SmBiO3 (010) (P-1), from the bulk band edges | ML-hybrid DFT (HSE06) (remark: 4f levels left out) | ionization energy 5.46 eV
Ir(001) on K-ended KMgF3(001) (cubic perovskite structure) | ML-r2SCAN+rVV10 with HSE06 band edges | electron barrier 6.18 eV
film of monoclinic zirconia (11-1) on rhombohedral calcium carbonate (21-34) | ML-r2SCAN+rVV10 (remark: this method failed a lab check) | work of separation 1.14 J/m²
MnGeCl4 (R-3m) | ML-r2SCAN+U+rVV10 | mean electron effective mass 0.72 m_e